These calculated values have been blurred a little, so none is exact.

This section concerns a cubic SrTl (111)/λ-NdBO3 (011) Schottky contact (remark: this method failed a lab check: a barrier's change between two metals on one substrate; 4f levels left out), whose p-type barrier height in approximate r2SCAN+rVV10 with HSE06 band edges is 4.82 eV.
What does approximate r2SCAN+rVV10 with HSE06 band edges give for the p-type barrier height of a fluorite-type NiSi2 (110)/orthorhombic BaB2Se6 (001) Schottky contact (remark: this method failed a lab check: a barrier's change between two metals on one substrate)? about 1.71 eV.
The approximate r2SCAN with HSE06 band edges number for the p-type barrier height of the Mo2B–diamond (110) interface (remark: this method failed its lab check) is about 1.67 eV.
Approximate r2SCAN with HSE06 band edges predicts the p-type barrier height for the VSb2–SiGe (110) interface (remark: this method failed its lab check) to be 0.8 eV.
The table lists the approximate r2SCAN+rVV10 with HSE06 band edges p-type barrier height for a β-W (110)/tetragonal AuI (001) Schottky contact (remark: this method failed a lab check: a barrier's change between two metals on one substrate) as 0.0 eV.
Entry for the Lu–InP (110) interface (remark: this method failed a lab check: a barrier's change between two contacts on one III–V crystal; this method failed a lab check: a barrier's change between two nitrides or other such compounds on Si or Ge): approximate r2SCAN with HSE06 band edges p-type barrier height = 1.03 eV.
The approximate r2SCAN with HSE06 band edges result for the p-type barrier height of the HfSi2–Si (111) interface, with Ti segregation (remark: this method failed its lab check) is about 0.25 eV.
The entry for the Au2Ga–GaAs (110) interface (remark: this method failed its lab check) records the approximate r2SCAN with HSE06 band edges p-type barrier height as 0.57 eV.
Approximate r2SCAN with HSE06 band edges p-type barrier height for the AuGa2–Si (110) interface (remark: this method failed its lab check): 0.19 eV.
Density functional theory with approximate r2SCAN with hybrid band edges puts the VBO (Si − Dy0.6Ga0.4O1.5) for amorphous Dy0.6Ga0.4O1.5/Si (remark: a learned potential made the glass; this method failed its lab check; 4f levels left out) at 3.54 eV.
The predicted p-type barrier height for RhO2 on F-terminated diamond(111) (remark: this method failed its lab check), using approximate r2SCAN with HSE06 band edges, is about 2.59 eV.
The approximate r2SCAN with HSE06 band edges p-type barrier height for a crystalline Hf3ScN4 electrode on amorphous ZrO2, interfacial oxygen 2 nm⁻² (remark: a learned potential made the glass; doubtful) is 3.58 eV.
The p-type barrier height obtained with approximate r2SCAN with HSE06 band edges for the VSi2–Si (111) interface, with Bi segregation (remark: this method failed its lab check) is 0.3 eV.
Note that the approximate r2SCAN with HSE06 band edges p-type barrier height for a Ta3Ca electrode on amorphous Al2O3 (remark: a learned potential made the glass; doubtful) is about 5.4 eV.
